Rough figures, taken from calculations and perturbed at random.

Next is an Al0.5Ga0.5As0.0625Sb0.9375/GaSb heterostructure on Al0.8125Ga0.1875Sb(001), where approximate HSE06+SOC puts the conduction band offset E_c(second layer) − E_c(first layer) at about -0.39 eV.
Our approximate HSE06+SOC estimate of the conduction band offset E_c(second layer) − E_c(first layer) for a Ga0.1875In0.8125Sb/InSb0.75As0.25 heterostructure on InAs0.25Sb0.75(001) (remark: a layer has next to no gap) is about -0.04 eV.
The value we adopt for the approximate HSE06+SOC conduction band offset E_c(second layer) − E_c(first layer) of In0.0625Al0.9375As0.25P0.75/AlAs on GaAs(110) is about 0.12 eV.
With approximate HSE06+SOC, the conduction band offset E_c(second layer) − E_c(first layer) for ZnS0.125Se0.875/AlAs0.375P0.625 on Zn0.3125Mg0.6875S(110) (remark: this method failed a lab check: barrier for electrons) is about -0.22 eV.
With approximate HSE06+SOC, the conduction band offset E_c(second layer) − E_c(first layer) for an In0.0625Al0.9375As0.4375Sb0.5625/CdSe heterostructure on CdSe(110) (remark: this method failed a lab check: barrier for electrons) is -0.98 eV.
Result for a Ga0.5Al0.5N/Ga0.8125In0.1875N heterostructure on GaN(0001), approximate HSE06+SOC level, conduction band offset E_c(second layer) − E_c(first layer): -1.30 eV.
For an In0.75Al0.25As0.9375Sb0.0625/InAs heterostructure on InAs(110), the conduction band offset E_c(second layer) − E_c(first layer) at the approximate HSE06+SOC level of theory is -0.44 eV.
Entry for an AlP/Ga0.3125Al0.6875P heterostructure on GaP(001): approximate HSE06+SOC conduction band offset E_c(second layer) − E_c(first layer) = about 0.13 eV.
Question: For GaAs0.125P0.875/Al0.125Ga0.875P0.8125Sb0.1875 on GaP(001), what is the conduction band offset E_c(second layer) − E_c(first layer) in approximate HSE06+SOC? Answer: about -0.22 eV.
Approximate HSE06+SOC predicts the conduction band offset E_c(second layer) − E_c(first layer) for a MgSe0.75S0.25/Zn0.125Mg0.875S0.3125Se0.6875 heterostructure on InP(001) to be -0.3 eV.
With exchange and correlation described by approximate HSE06+SOC, the conduction band offset E_c(second layer) − E_c(first layer) for In0.0625Ga0.9375As/In0.375Al0.625P on GaAs(001) is about 0.10 eV.
If approximate HSE06+SOC is used for In0.0625Al0.9375N/Al0.4375Ga0.5625N on AlN(0001), the resulting conduction band offset E_c(second layer) − E_c(first layer) is -0.54 eV.
Approximate HSE06+SOC predicts the conduction band offset E_c(second layer) − E_c(first layer) for a Ge0.4375Si0.5625/Ge0.84375Si0.15625 heterostructure on Ge(001) to be about 0.5 eV.
Property: conduction band offset E_c(second layer) − E_c(first layer); system: a Ge0.5Si0.5/Ge0.90625Si0.09375 heterostructure on Si0.90625Ge0.09375(001); approximate HSE06+SOC value: about 0.1 eV.
For a system consisting of an Al0.125Ga0.875As0.375P0.625/AlAs heterostructure on GaAs(001), the approximate HSE06+SOC conduction band offset E_c(second layer) − E_c(first layer) is -0.4 eV.
The table lists the approximate dielectric-dependent hybrid+SOC conduction band offset E_c(second layer) − E_c(first layer) for an AgTaO3/BaSnO3 heterostructure on NdScO3(001) (remark: this method failed a lab check: barrier for electrons) as about -0.21 eV.
According to approximate HSE06+SOC, the conduction band offset E_c(second layer) − E_c(first layer) for an InP/Ga0.625In0.375As heterostructure on InP(001) equals -0.29 eV.
The conduction band offset E_c(second layer) − E_c(first layer) that approximate HSE06+SOC assigns to InAs0.9375P0.0625/In0.0625Ga0.9375Sb on GaSb(001) is 0.69 eV.
